| formula | space group | method | result |
|---|---|---|---|
| ScCa₂SbO₆ | C2/m, No. 12 | ML-r²SCAN and HSE06 | electronic dielectric constant 3.7 |
| ScMnKTe₃ | Pmm2, No. 25 | ML-r2SCAN | ε_elec from r2SCAN 6.9 |